# Output of a DFT surrogate for materials that may not exist (not calculations)

* amorphous Mo37Sr25Si24Mg14 oxynitride with 50% N: ML-r2SCAN+rVV10 (remark: a learned potential made the glass) density 4.5 g/cm^3